VCo2SiIr12 in P4/mmm
functional: ML-r²SCAN
ρ(300 K): 28.2 μΩ-cm